Estimates, from a fitted model

ML-estimated band gap [eV]:
LaO₆PtSr₂ is 2.10
Sr₀.₂Ba₀.₈Si₇N₁₀ is 4.26
Ga₁.₇₂As₀.₁₁₁₈Se₀.₁₄₈₂S₃ is 2.78
AlCaN₃Sr₂ is 2.45
Ge₅N₈Sr₂ is 3.11
Sb₀.₉₈Bi₀.₀₂O₂ is 3.24
Cu₂ZnSn₀.₄Ge₀.₆S₄ is 1.84
Fe₀.₀₆Eu₀.₉₄O is 1.09
NdO₃Pr is 4.58
ZrMnN2 is 1.49
Cs2NaCeBr6 is 3.27
AgNa₂Se₄V [Fddd] is 1.30
Zn₂.₈Mg₁.₂Ta₂O₉ is 4.41
In0.9Ga0.1P is 1.48
BaTeCl is 1.90
KORb is 2.70
Ge₀.₃Pt₀.₇O₂ [P4₂/mnm] is 1.91
As₄Li₆S₁₂Zn₃ is 2.51
Cd₂In₃Rb₃S₈ is 2.88
ZnTe₀.₆₅Se₀.₃₅ is 2.21
Cd₃Na₂Te₄ is 1.97
K0.9Rb0.1EuPS4 [P21/m] is 2.28
FeNbO₆Sr₂ is 2.12
Sn2InBiS4.08Te0.92 is 0.88
BiCrO0.09S2.91 is 0.63
Ga0.94B0.06As [P63mc] is 1.35
Ag₂Ga₂Se₃Te is 1.58
Mn₀.₀₄Hf₀.₉₆S₂ [P3̄m1] is 2.02
Sr₀.₉Ge₀.₁Te₀.₃₅Se₀.₆₅ is 2.51
AgBaHoS₃ [C2/m] is 2.52
Sn0.9333Ge0.0491Te is 0.23
Cu₂O₉P₂W [C2/c] is 2.38